Machine-learning estimates, not calculations

Formula & Symmetry & System & Theory & Result \\
\hline
wurtzite ZnO & - & nearest-neighbour configuration of a vacant O site and Mn at an interstitial site & ML-estimated HSE06 & charge-neutral pair binding energy 0.62 eV \\
2H-MoS2 & P63/mmc & single Ca atom replacing Mo adjacent to an interstitial N atom & estimated HSE06 & binding energy in the neutral charge state 1.74 eV \\
HfZrO4 & Pc & nearest-neighbor pair of N in place of one O atom and Mn replacing a Hf atom, an ordered alloy & ML-HSE06 & binding energy evaluated at the host's own trapped hole's level 0.46 eV \\
diamond & - & nearest-neighbour pair of one Se atom in place of a host C atom and Ni on the C sublattice & ML-HSE06 & binding energy of the 0 complex 4.36 eV \\
monoclinic ZrO2 & - & substitutional Y on the Zr site with W on the Zr sublattice as its nearest neighbour & ML-estimated HSE06 & stabilization energy of the pair in W_Zr(+1) + Y_Zr(-1) → W_Zr–Y_Zr(0) 0.34 eV \\
Cu2O & Pn-3m & As_Cu-Mn_i pair & ML-estimated HSE06 & energy gain upon As_Cu(0) + Mn_i(0) → As_Cu–Mn_i(0) 0.74 eV \\
fluorite CaF2 & - & nearest-neighbor pair of titanium on the calcium site and tin at a calcium site & estimated HSE06 & fixed-charge binding energy for Sn_Ca(+2) + Ti_Ca(+1) → Sn_Ca–Ti_Ca(+3) -0.28 eV \\
β-Ga2O3 & - & complex of one S atom in place of a host O atom and a single Cd atom replacing Ga at nearest-neighbour separation & ML-HSE06 & binding energy (Fermi level at the host's own trapped hole's level) 3.18 eV \\
quartz-type GeO2 & - & La on Ge's site next to Te on O's site & ML-estimated HSE06 & binding energy (Fermi level at the conduction band's bottom) 0.7 eV \\
CuAu-I ordered InGaAs2 & P-4m2 & Zr_In-Mn_i pair, an ordered alloy & surrogate HSE06 & binding energy associated with Zr_In(+1) + Mn_i(+1) → Zr_In–Mn_i(+2) -0.08 eV \\
zinc-blende CdTe & - & Cr interstitial directly beside an empty Cd lattice site & surrogate HSE06 & binding energy (positive if they attract) (v_Cd(-2) + Cr_i(+1) → v_Cd–Cr_i(-1)) 1.03 eV \\
zinc-blende SiC & - & single Al atom replacing Si paired with the N interstitial at nearest-neighbour distance & ML-predicted HSE06 & energy released by the reaction Al_Si(0) + N_i(+1) → Al_Si–N_i(+1) 1.38 eV \\
m-HfO2 & - & Ag_Hf-In_Hf complex & ML-predicted HSE06 & energy lowering upon pairing, Ag_Hf(0) + In_Hf(-1) → Ag_Hf–In_Hf(-1) 0.55 eV \\
cubic BN & - & C on B's site next to Ge on B's site & estimated HSE06 & equilibrium binding energy at mid-gap -0.67 eV \\
silicon & - & Te on Si's site next to interstitial Cu & surrogate HSE06 & energy lowering upon pairing, Te_Si(0) + Cu_i(0) → Te_Si–Cu_i(0) 0.61 eV \\
α-GaN & - & Mn_Ga substitution next to interstitial O & ML-predicted HSE06 & binding energy (attraction positive) for Mn_Ga(-1) + O_i(-1) → Mn_Ga–O_i(-2) 0.76 eV \\
α-Al2O3 & - & substitutional Na on the Al sublattice beside Cd at an Al site & ML-predicted HSE06 & energy gain upon Cd_Al(0) + Na_Al(+1) → Cd_Al–Na_Al(+1) 0.67 eV \\
SiGe, ordered as zinc blende (the real alloy is random) & - & As_Ge-H_i complex & ML-HSE06 & energy released by the reaction As_Ge(+1) + H_i(+1) → As_Ge–H_i(+2) -0.34 eV \\
2H-WS2 & P63/mmc & Ti on W's site next to interstitial vanadium (V, which isn't a vacancy) & ML-predicted HSE & association energy (energy cost of separating the pair) for (Ti(W)-vanadium(i)) (q = -1) from Ti(W) (q = -2) + vanadium(i) (q = +1) 1.43 eV \\
zinc-blende GaAs & - & Mg_Ga substitutional defect next to substitutional W on the Ga site & ML-HSE06 & stabilization energy of the pair in Mg_Ga(-1) + W_Ga(+2) → Mg_Ga–W_Ga(+1) 0.56 eV \\
wurtzite AlN & - & Hf on Al's site next to Mo on Al's site & ML-estimated HSE06 & defect-pair binding energy for Hf_Al(+1) + Mo_Al(+1) → Hf_Al–Mo_Al(+2) -0.32 eV \\
rutile SnO2 & - & C_O-Ca_Sn complex & surrogate HSE06 & equilibrium binding energy at mid-gap 4.64 eV \\
β-Si3N4 & P63/m & Li at an interstitial site and a single Br atom replacing N on neighbouring sites & estimated HSE06 & binding energy (positive if they attract) (Br_N(-2) + Li_i(-1) → Br_N–Li_i(-3)) 0.19 eV \\
anatase TiO2 & I41/amd & 1NN complex of one La atom in place of a host Ti atom with the Cl-on-O substitution & estimated HSE06 & binding energy (positive if they attract) (Cl_O(+7) + La_Ti(-1) → Cl_O–La_Ti(+6)) 0.81 eV \\